At the ML-DFT-HSE06 level, CaNi₃O₆ [P6₃22] shows a predicted electronic band gap of 2.31 eV.
At the ML-DFT-HSE06 level, CsBaAcTi3SbO12 [P312] shows a predicted electronic band gap of 0.00 eV.
At the ML-G0W0 with spin-orbit coupling level, Al₂Te₂S [Pmmn] shows a predicted electronic band gap of 3.05 eV.
According to ML-DFT-HSE06, K₃Na₃(BO₃)₂ [R3̄c] has a predicted electronic band gap of 4.46 eV.
According to ML-DFT-HSE06, Cs₂AlS₂ [P2₁/c] has a predicted electronic band gap of 2.38 eV.
At the ML-DFT-HSE06 level, BaCaPd4Si4 [P3] shows a predicted electronic band gap of 0.00 eV.
According to ML-DFT-HSE06, P6Br13NF4 [Cc] has a predicted electronic band gap of 3.79 eV.
According to ML-GW (G0W0@HSE06), NdTeMo₆PS₁₅ [Amm2] (remark: 4f levels left out) has a predicted electronic band gap of 1.80 eV.